The numbers that follow are not calculations or measurements: all are machine-learned estimates of what the specified method would give. Some random noise has been added.

If ML-estimated r²SCAN+rVV10 is used for an overlayer of Pt(001) on thortveitite-structured Y2Si2O7(110) with Cl at a coverage of 0.90 ML at the buried interface (remark: this method failed a lab check: a work of adhesion's change between two substrates), the resulting film-substrate work of separation (including relaxation, with the impurity remaining on the surface where it is more stable) is 0.4 J m⁻².
Density functional theory with ML-estimated r2SCAN meta-GGA puts the relaxed separation work (lower of the values for leaving the impurity on the film or on the substrate) for the K(110)/rhombohedral perovskite-structured LaAlO3(11-20) boundary decorated with 6.6e14 atoms/cm² of C (remark: not checked against measurements) at about 0.08 J m⁻².
In this work, the relaxed work of separation for Sn(100) on tugarinovite-structured MoO2(-101) with a sheet density of 1.0e15 Mn atoms per cm² where the two meet (remark: this method has passed no lab check, and failed one on pairs that react) at the ML-estimated r²SCAN+rVV10 level is 1.3 J m⁻².
For the interface between Cu(111) and rock salt-structured HfN(001) containing an amount of F equivalent to 0.44 ML (remark: this method has passed no lab check, and failed one on pairs that react), the separation energy per unit area (after relaxation, impurity kept on the side that minimizes the energy) expected from ML-estimated r²SCAN+rVV10 is 1.00 J m⁻².
Note that the ML-estimated r²SCAN+rVV10 relaxed work of separation (impurity left on the energetically preferred surface) for an overlayer of W(110) on fluorite-structured CaF2(111) with an amount of F equivalent to 0.91 ML at the buried interface (remark: this method failed a lab check: a work of adhesion's change between two substrates) is 0.3 J m⁻².
At the ML-estimated r2SCAN meta-GGA level, the film-substrate work of separation (including relaxation, with the impurity remaining on the surface where it is more stable) for an overlayer of W(110) on Hf-terminated aluminium diboride-structured HfB2(0001) with O at an areal density of 7.1 nm^-2 at the buried interface (remark: not checked against measurements) is about 2.1 J m⁻².
Turning to Fe(110)/fluorite-structured SrF2(111) with P at 0.33 monolayer coverage between film and substrate (remark: this method failed a lab check: a work of adhesion's change between two substrates), the ML-estimated r²SCAN+rVV10 interfacial work of separation amounts to 0.4 J m⁻².
Q: What is the ML-estimated r2SCAN meta-GGA work of separation after relaxation for a film of W(110) on B-terminated CuAl2-structured Mo2B(001) with an amount of P equivalent to 0.56 ML at the interface (remark: not checked against measurements)? A: 1.7 J m⁻².
Result for the Sn(100)/ZrO2(210) (polar orthorhombic hafnia type) stack with Cl at a coverage of 0.83 ML between the layers (remark: not checked against measurements), ML-estimated r2SCAN meta-GGA level, relaxed separation work: about 0.41 J m⁻².
System: lithium niobate-structured LiTaO3(11-20) coated with Ni(111), with O at a coverage of 0.60 ML at the boundary (remark: not checked against measurements); functional: ML-estimated r2SCAN meta-GGA; work of separation (relaxed, with the impurity staying on whichever surface gives the lower energy): 0.23 J m⁻².
According to ML-estimated r²SCAN+rVV10, the work of separation (relaxed separated slabs minus the joined interface, per unit area, with the impurity on its preferred side) for the Ni(111)/scheelite-structured SrMoO4(001) interface after the addition of F at an areal density of 10.3 nm^-2 (remark: this method failed a lab check: a work of adhesion's change between two substrates) equals 0.6 J m⁻².
We report the ML-estimated r²SCAN+rVV10 impurity-modified work of separation for Al3Sc(111) on Al-terminated 211 MAX-structured Ta2AlC(0001) with a sheet density of 1.1e15 B atoms per cm² trapped beneath the film (remark: this method has passed no lab check, and failed one on pairs that react) as 2.6 J m⁻².
The table lists the ML-estimated r2SCAN meta-GGA interfacial work of separation for a film of W(110) on wurtzite-structured ZnO(10-10) with 5.0e14 O atoms per square centimetre at the interface (remark: not checked against measurements) as about 1.06 J m⁻².
In ML-estimated r2SCAN meta-GGA, the interfacial work of separation associated with Pt-terminated delafossite-structured PtCoO2(0001) covered first with N at 6.3 atoms per nm² and then with Pt(111) (remark: not checked against measurements) is 2.35 J m⁻².
With ML-estimated r²SCAN+rVV10, the work of separation (relaxed separated slabs minus the joined interface, per unit area, with the impurity on its preferred side) for Au(111) deposited over 1.2e15 atoms/cm² of C on TiSi2(001) (C49 type) (remark: this method has passed no lab check, and failed one on pairs that react) is 1.3 J m⁻².
In the case of RuAl(110) bonded to CrB-structured TaB(111) with C at a dose of 1.3e15 cm^-2 in between (remark: this method has passed no lab check, and failed one on pairs that react), the relaxed work of separation (cost per unit area of detaching the film, with the impurity on the more favourable face) from ML-estimated r²SCAN+rVV10 is 3.37 J m⁻².
Modelling Ag(111)/rock salt-structured TiN(110) with Cl at a dose of 1.1e15 cm^-2 between film and substrate (remark: this method has passed no lab check, and failed one on pairs that react) with ML-estimated r²SCAN+rVV10, one finds that the relaxed work of separation is 1.5 J m⁻².
